Estimates, from a fitted model

Columns: ML-estimated lattice contribution to the thermal conductivity [W m⁻¹ K⁻¹]; ML-estimated bulk modulus [GPa]; ML-estimated Debye temperature [K]; ML-estimated melting point [kelvins]; ML-estimated highest phonon frequency [meV]
Fe4SiP2 is 6.2, 160, 470, 1453, 60.6
Ge3Os is 4.2, 151, 350, 1423, 34.8
In0.5Sb1.5S3 is 0.9, 30.6, 210, 904, 41.7
Sr0.658Ba0.282Fe4Sb12.08 is 1.7, 87, 290, 1148, 30.4
La2Ag2Cd is 1.7, 51, 170, 1067, 16.1
Rb6Sr3Zn6Sb8 is 0.8, 27.3, 190, 1112, 24.2
I-42d MgSnAs2 is 9, 55, 270, 1046, 37.3
Cu3SiP5.6Sb1.4 is 5.5, 84, 370, 1030, 61.5
TlAg2Se2 is 0.44, 38.1, 130, 823, 22.0
NaCu3S2 is 1.0, 55, 270, 1107, 38.2
CaRhFeAs2 is 3.4, 68, 250, 1379, 33.6
PrGaPd is 2.1, 85, 210, 1363, 24.0
Ca3GaAs3 is 1.7, 51, 300, 1553, 34.5
P2_1/c RhSiSe is 15, 140, 430, 1513, 55.7
Ba2MnSb2 is 1.1, 32.3, 180, 1432, 24.4
K2ZnGeTe4 is 0.63, 18.9, 160, 986, 29.9
Sr6Zn8S15 is 2.2, 58, 310, 1447, 42.9
Sr0.235Eu0.705Fe4Sb12.08 is 1.5, 86, 280, 1147, 31.2
HfAl1.66Au0.34 is 6.2, 131, 330, 1804, 49.9
RbAlSe2 is 1.1, 19.1, 160, 1130, 50.9
KLa3ZrTe7 is 0.8, 36.1, 180, 1571, 25.2
CsEuTe2 is 1.0, 23.6, 130, 1266, 16.3
R-3m La8Te9 is 5.3, 58, 180, 2059, 18.3
LaEuS3 is 1.6, 76, 260, 1782, 37.8
Sb2TeMo is 2.6, 80, 240, 1293, 30.6
ErAlIr0.1Pd1.9 is 2.5, 126, 240, 1644, 33.5
Pbcm CeTaSb3 is 2.2, 83, 210, 1657, 26.0
Nd0.85Co0.2Fe3.8Sb12 is 1.2, 90, 300, 1175, 31.8
EuNi2Sb2 is 2.7, 71, 210, 1473, 28.6
TiCa2Sb2 is 1.9, 49.9, 250, 1617, 34.1
FeNi0.9Co0.1Sb6 is 2.6, 82, 260, 932, 31.6
Pt0.98Rh0.02As2 is 18, 213, 370, 1597, 35.6